Machine-learning estimates, not calculations

Q: What does ML-HSE give for K at an interstitial site adjacent to interstitial C (K_{i}–C_{i}) in 4H-carborundum?
A: The binding energy (positive if they attract) (C_i(+1) + K_i(+1) → C_i–K_i(+2)) is 0.03 eV.

Task: estimate the ML-HSE result for Li at an interstitial site adjacent to substitutional Li on the Y site (Li_{i}–Li_{Y}) in cubic yttrium sesquioxide.
Answer: binding energy (positive if they attract) (Li_Y(-1) + Li_i(+1) → Li_Y–Li_i(0)) 1.03 eV

Q: What does estimated HSE give for F at an interstitial site adjacent to substitutional Si on the Ga site (F_{i}–Si_{Ga}) in monoclinic gallium sesquioxide?
A: The binding energy (positive if they attract) (Fermi level at the host's own trapped hole's level) is -0.37 eV.

Q: What does ML-estimated HSE give for Sn on Al's site next to Sn on Al's site in alpha-Al2O3 (R-3c)?
A: The binding energy (positive if they attract) (between neutral defects) is 1.2 eV.

Task: estimate the ML-estimated HSE result for Na at an interstitial site adjacent to F at an interstitial site (Na_{i}–F_{i}) in m-zirconium(IV) oxide.
Answer: binding energy (positive if they attract) (F_i(0) + Na_i(+1) → F_i–Na_i(+1)) 0.45 eV

Task: estimate the ML-HSE result for H at an interstitial site adjacent to substitutional Ca on the Zr site (H_{i}–Ca_{Zr}) in hafnium zirconate (Pc) (ordered alloy structure).
Answer: binding energy (positive if they attract) (Ca_Zr(-2) + H_i(+1) → Ca_Zr–H_i(-1)) 0.58 eV

Q: What does ML-estimated HSE give for K at an interstitial site adjacent to a vacant Sb site (K_{i}–Va_{Sb}) in gallium(III) antimonide?
A: The binding energy (positive if they attract) (v_Sb(-1) + K_i(+1) → v_Sb–K_i(0)) is 0.87 eV.

Task: estimate the surrogate HSE result for substitutional Li on the Sn site adjacent to substitutional I on the O site (Li_{Sn}–I_{O}) in rutile tin(IV) oxide (P42/mnm).
Answer: binding energy (positive if they attract) (I_O(+1) + Li_Sn(-2) → I_O–Li_Sn(-1)) 3.06 eV